{"formula": "Pt7Cu/InP (110) Schottky contact", "xc": "ML-r²SCAN", "interfacial energy γ [J/m2]": -0.52}
{"formula": "TiCu/InGaP2 (001) Schottky contact", "xc": "ML-r²SCAN", "interfacial energy γ [J/m2]": -0.82}
{"formula": "Ti3Cu4/6H-SiC (0001) Schottky contact", "xc": "ML-r²SCAN", "interfacial energy γ [J/m2]": 1.08}
{"formula": "PdTe/ZnTe (110) Schottky contact", "xc": "ML-r²SCAN", "interfacial energy γ [J/m2]": 0.67}
{"formula": "V3Pd/6H-SiC (000-1) Schottky contact", "xc": "ML-r²SCAN", "interfacial energy γ [J/m2]": 1.43}
{"formula": "Zr3Ir/Cd2SeTe (001) Schottky contact", "xc": "ML-r²SCAN", "interfacial energy γ [J/m2]": -0.47}
{"formula": "ScCo/AlN (10-10) Schottky contact", "xc": "ML-r²SCAN", "interfacial energy γ [J/m2]": 1.67}
{"formula": "V3Pt/β-Ga2O3 (001) Schottky contact", "xc": "ML-r²SCAN", "interfacial energy γ [J/m2]": 0.44}
{"formula": "AuAl2/Si (001) Schottky contact", "xc": "ML-r²SCAN", "interfacial energy γ [J/m2]": 1.09}
{"formula": "LaIr2/β-Ga2O3 (001) Schottky contact", "xc": "ML-r²SCAN", "interfacial energy γ [J/m2]": -0.88}
{"formula": "RhTe2/Ge (110) Schottky contact", "xc": "ML-r²SCAN", "interfacial energy γ [J/m2]": 0.52}
{"formula": "ZrTe3/InGaP2 (001) Schottky contact", "xc": "ML-r²SCAN", "interfacial energy γ [J/m2]": 0.35}
{"formula": "Ca2In/β-Ga2O3 (100) Schottky contact", "xc": "ML-r²SCAN", "interfacial energy γ [J/m2]": -3.79}
{"formula": "PdAs2/BAs (001) Schottky contact", "xc": "ML-r²SCAN", "interfacial energy γ [J/m2]": 0.98}
{"formula": "YPt3/Cd2SeTe (110) Schottky contact", "xc": "ML-r²SCAN", "interfacial energy γ [J/m2]": 0.41}
{"formula": "Er3Si5/BAs (110) Schottky contact", "xc": "ML-r²SCAN", "interfacial energy γ [J/m2]": 0.16}
{"formula": "YIr on 3C-SiC(110)", "xc": "ML-r²SCAN", "interfacial energy γ [J/m2]": 1.52}
{"formula": "W2B/β-Ga2O3 (100) Schottky contact", "xc": "ML-r²SCAN", "interfacial energy γ [J/m2]": 2.29}
{"formula": "YRh on AlN(0001)", "xc": "ML-r²SCAN", "interfacial energy γ [J/m2]": 1.59}
{"formula": "Ta2Co/3C-SiC (110) Schottky contact", "xc": "ML-r²SCAN", "interfacial energy γ [J/m2]": 1.97}
{"formula": "LaZn4/c-BN (110) Schottky contact", "xc": "ML-r²SCAN", "interfacial energy γ [J/m2]": 3.18}
{"formula": "HfPd3/3C-SiC (001) Schottky contact", "xc": "ML-r²SCAN", "interfacial energy γ [J/m2]": 1.74}
{"formula": "ScPd3/InGaAs2 (110) Schottky contact", "xc": "ML-r²SCAN", "interfacial energy γ [J/m2]": 0.40}
{"formula": "MoNi4 on H-terminated diamond(110)", "xc": "ML-r²SCAN", "interfacial energy γ [J/m2]": 1.54}
{"formula": "Au3In/CdS (0001) Schottky contact", "xc": "ML-r²SCAN", "interfacial energy γ [J/m2]": 0.28}
{"formula": "Re/H-terminated diamond (111) Schottky contact", "xc": "ML-r²SCAN", "interfacial energy γ [J/m2]": 2.12}
{"formula": "ScB2 on ZnS(110)", "xc": "ML-r²SCAN", "interfacial energy γ [J/m2]": 0.48}
{"formula": "RhSn2 on InGaAs2(001)", "xc": "ML-r²SCAN", "interfacial energy γ [J/m2]": 0.85}
{"formula": "YPb2/AlN (0001) Schottky contact", "xc": "ML-r²SCAN", "interfacial energy γ [J/m2]": 1.30}
{"formula": "ScPd2Ga/GaSb (110) Schottky contact", "xc": "ML-r²SCAN", "interfacial energy γ [J/m2]": 0.46}
{"formula": "PtAl2/InP (001) Schottky contact", "xc": "ML-r²SCAN", "interfacial energy γ [J/m2]": 0.84}
{"formula": "ErGa3/AlN (10-10) Schottky contact", "xc": "ML-r²SCAN", "interfacial energy γ [J/m2]": 1.53}